Surrogate-model predictions

Within surrogate hybrid DFT (HSE06), Si substituting for O adjacent to a F interstitial in bixbyite indium oxide (space group Ia-3, no. 206) is found to have an Eb (energy released on pairing) for (Si(O)–F(i))• from Si(O)•• + F(i)′ of 1.54 eV.

Fe substituting for Si adjacent to Zn substituting for Si in β-silicon nitride (space group P63/m, no. 176) was studied in ML-predicted hybrid DFT (HSE06), where its Eb (energy released on pairing) for Fermi level in the middle of the gap equals -1.02 eV.